ML estimates for known or invented materials (not first-principles results).

We ran ML-r2SCAN meta-GGA on HfO2 covered by NiZn (remark: a learned potential made the glass) and found that its work per unit area to separate the interface without relaxation is 1.23 J m⁻².
We ran ML-r2SCAN meta-GGA on SiO2 covered by Re3Zr (remark: a learned potential made the glass) and found that its work per unit area to separate the interface without relaxation is 2.23 J m⁻².
When ZrO2 covered by Cr3Mo is calculated with ML-r2SCAN meta-GGA (remark: a learned potential made the glass), the work per unit area to separate the interface without relaxation is 3.18 J m⁻².
We ran ML-r2SCAN meta-GGA on Nb3Zr on amorphous HfSiO4 (remark: a learned potential made the glass) and found that its work per unit area to separate the interface without relaxation is 2.31 J m⁻².
When ZrO2 covered by Ag3Sr, with 7 O/nm² at the interface is calculated with ML-r2SCAN meta-GGA (remark: a learned potential made the glass), the work per unit area to separate the interface without relaxation is 3.15 J m⁻².
When HfSiO4 covered by crystalline Ir is calculated with ML-r2SCAN meta-GGA (remark: a learned potential made the glass), the work per unit area to separate the interface without relaxation is 0.74 J m⁻².
We ran ML-r2SCAN meta-GGA on Tl3Zn on amorphous ZrO2 (remark: a learned potential made the glass) and found that its work per unit area to separate the interface without relaxation is 0.36 J m⁻².
When HfSiO4 covered by crystalline Ni3W, with 7 O/nm² at the interface is calculated with ML-r2SCAN meta-GGA (remark: a learned potential made the glass), the work per unit area to separate the interface without relaxation is 1.41 J m⁻².
When Zr3Tl on amorphous Al2O3 is calculated with ML-r2SCAN meta-GGA (remark: a learned potential made the glass), the work per unit area to separate the interface without relaxation is 1.81 J m⁻².
We ran ML-r2SCAN meta-GGA on Al2O3 covered by InMo (remark: a learned potential made the glass) and found that its work per unit area to separate the interface without relaxation is 0.50 J m⁻².
We ran ML-r2SCAN meta-GGA on BaY on amorphous Al2O3 (remark: a learned potential made the glass) and found that its work per unit area to separate the interface without relaxation is 2.60 J m⁻².
When NiCr on amorphous HfO2 is calculated with ML-r2SCAN meta-GGA (remark: a learned potential made the glass), the work per unit area to separate the interface without relaxation is 2.45 J m⁻².